Output of a DFT surrogate for materials that may not exist (not first-principles results).

crystal & space group & case & method & remark & result \\
\hline
Fm-3m Al(111) on Fm-3m LiF(100) & - & - & ML-r2SCAN+rVV10 & - & interface dipole 1.34 eV \\
AlAs0.5625Sb0.4375/Al0.75Ga0.25As0.3125Sb0.6875 on In0.5625Al0.4375P(001) & - & - & ML-HSE06+SOC & - & predicted first layer's gap 1.35 eV \\
rhombohedral Sc₄MgPdGa₂ & R3̄m, No. 166 & - & ML-DFT (r2SCAN) & - & hydrostatic bulk modulus 82 GPa \\
rhombohedral LiTiPd₆ & R3m, No. 160 & - & ML-DFT (r2SCAN) & - & cohesive energy 4.30 eV/atom \\
C8H4CuN4NiS4 & P42/mmc & at 300 K & ML-r2SCAN+rVV10 & - & lattice thermal conductivity (c) 1.38 W/(m K) \\
rhombohedral Sr₂Fe₃Sb(AsO₄)₆ & R3, No. 146 & - & ML-r2SCAN+U & - & transverse sound speed 3.09 km/s \\
β-Ga₂O₃(001) covered by VSi₂ & - & - & ML-r2SCAN with HSE06 band edges & this method failed a lab check & hole barrier 3.96 eV \\
tetragonal Pt₈Se & I4/mmm, No. 139 & - & ML-DFT (r2SCAN) & - & Young's modulus 118 GPa \\
orthorhombic Na₂KBr₃ & Immm, No. 71 & - & ML-r2SCAN+rVV10 shifted to the HSE06 gap & - & onset of direct absorption at 1 per μm 5.50 eV \\
Bi3AsO7 & P-1 & S on As's site, in the growth that favours it most & ML-r2SCAN with HSE06 band edges & further charges may be stable & formation energy with Fermi level at valence band top (charge +1) -0.96 eV \\
trigonal FrV(SO₄)₂ & P3̄, No. 147 & - & ML-DFT (r2SCAN) & - & Curie Weiss temperature 2 K \\
Y2CrGaC & P4/mmm & - & ML-DFT (r2SCAN) & - & cohesive energy 4.90 eV/atom \\
orthorhombic BaMnSe₂ & Cmcm, No. 63 & at 300 kelvin & ML-r2SCAN+rVV10 & - & lattice thermal diffusivity 0.92 mm²/s \\
GeS2 & P63mc & - & ML-r2SCAN+rVV10 and r2SCAN & - & largest shear d 5.6 pC/N \\
tetragonal Ba₅Ga & P4/mmm, No. 123 & - & ML-DFT (r2SCAN) & - & Poisson ratio 0.225 \\
tetragonal SrScPt₂ & P4/mmm, No. 123 & - & ML-DFT (r2SCAN) & - & bulk over shear modulus 2.65 \\